Estimates, from a fitted model

Likewise, Hg3Se0.04S1.96F2 possesses an ML-estimated band gap of 2.53 eV.